Note: every value here is a machine-learned estimate of the named method's result; none was calculated or measured. Some random noise has been added.

For Sn(100) bonded to PtSi(111) (MnP structure) with Si at 0.43 monolayer coverage in between (remark: this method has passed no lab check, and failed one on pairs that react), surrogate r2SCAN+rVV10 gives the relaxed interfacial work of separation as about 1.5 J/m².
For reference, the surrogate HSE06 complex binding energy (sum of the two neutral formation energies minus that of the neutral pair) for a pair of adjacent defects in CdTe comprising S on the Te sublattice and the Mn_i defect is 0.5 eV.
Question: For the TiN(001)/WC-ended ζ-Fe2N-type W2C(110) junction incorporating 11.3 Si atoms per square nanometre (remark: this method has passed no lab check, and failed one on pairs that react), what is the relaxed film-substrate work of separation in surrogate r2SCAN+rVV10? Answer: 1.2 J/m².
The surrogate r2SCAN+rVV10 prediction for the relaxed film-substrate work of separation of TiN(001) bonded to La-ended X1 oxyorthosilicate-type La2SiO5(010) with a sheet density of 8.1e14 F atoms per cm² in between (remark: this method failed a lab check: a work of adhesion's change between two substrates) is 1.8 J/m2.
